crystal, space group, system, method, remark, result
Sr3SiO, "Pnma, No. 62", "Sb(Si), in the growth that favours it most", ML-r2SCAN+rVV10 with HSE06 band edges, further charges may be stable, ΔHf (EF = E_VBM + Eg/2) 0.19 eV
ScInS3, Cmc21, "Er on Sc's site, in the growth that favours it most", ML-r2SCAN+rVV10 with HSE06 band edges, further charges may be stable, ΔHf (EF = E_VBM + Eg/2) 0.07 eV
Ga4TiO8, "C2/m, No. 12", Be(i), "an ML model of the study of a defect (r2SCAN, against HSE06's band edges, with one trapped carrier's self-interaction removed)", further charges may be stable, "defect formation energy (DFE) with EF at the center of the band gap, under defect-favoring growth conditions -1.32 eV"
BaSiN2, Cmce, "Mn on Si's site, in the growth that favours it most", ML-r2SCAN with HSE06 band edges, further charges may be stable, ΔHf (EF = E_VBM + Eg/2) 1.07 eV
CdAl2S4, Fd-3m, "S vacancy, in the growth that favours it most", ML-r2SCAN with HSE06 band edges, further charges may be stable, ΔHf (EF = E_VBM + Eg/2) 1.10 eV
BiTa7O19, "P-6c2, No. 188", "Bi(i), in the growth that favours it most", ML-r2SCAN with HSE06 band edges, further charges may be stable, ΔHf (EF = E_VBM + Eg/2) -0.60 eV
LuTaO4, I41/a, "F on O's site, in the growth that favours it most", ML-r2SCAN with HSE06 band edges, further charges may be stable, ΔHf (EF = E_VBM + Eg/2) -0.40 eV
NaLa5Se8, I-4, "Na on La's site, in the growth that favours it most", ML-r2SCAN+rVV10 with HSE06 band edges, further charges may be stable, ΔHf (EF = E_VBM + Eg/2) 0.21 eV
ordered In0.5Al0.5P, "Pmc21, No. 26", Be(Al), "an ML model of the study of a defect (r2SCAN, against HSE06's band edges, with one trapped carrier's self-interaction removed)", further charges may be stable, "defect formation energy (DFE) with EF at the center of the band gap, under defect-favoring growth conditions 0.20 eV"
ordered Sn0.125Ge0.875Te, "R3m, No. 160", In(Ge), "an ML model of the study of a defect (r2SCAN+rVV10, against HSE06's band edges)", further charges may be stable, "defect formation energy (DFE) with EF at the center of the band gap, under defect-favoring growth conditions 0.29 eV"
TaAg3Po4, "P-43m, No. 215", "Vac(Ag), in the growth that favours it most", ML-r2SCAN with HSE06 band edges, further charges may be stable, ΔHf (EF = E_VBM + Eg/2) 0.06 eV
olivine-type Ca2SiS4, -, "Cl(S), in the growth that favours it most", ML-r2SCAN with HSE06 band edges, further charges may be stable, ΔHf (EF = E_VBM + Eg/2) 1.08 eV
ordered Mg0.5Zn0.5Te, "Pmc21, No. 26", "Vac(Mg), in the growth that favours it most", ML-r2SCAN+rVV10 with HSE06 band edges, further charges may be stable, ΔHf (EF = E_VBM + Eg/2) 0.88 eV
Rb2Cu(O2)Cl4, "I4/mmm, No. 139", Ni(Cu), "an ML model of the study of a defect (r2SCAN, against HSE06's band edges)", further charges may be stable, "defect formation energy (DFE) with EF at the center of the band gap, under defect-favoring growth conditions 0.58 eV"
BiTaO4, "P-1, No. 2", As(i), "an ML model of the study of a defect (r2SCAN, against HSE06's band edges)", further charges may be stable, "defect formation energy (DFE) with EF at the center of the band gap, under defect-favoring growth conditions 2.45 eV"
Al2BiSb, "I-42d, No. 122", "H(i), in the growth that favours it most", ML-r2SCAN+rVV10 with HSE06 band edges, further charges may be stable, ΔHf (EF = E_VBM + Eg/2) 1.48 eV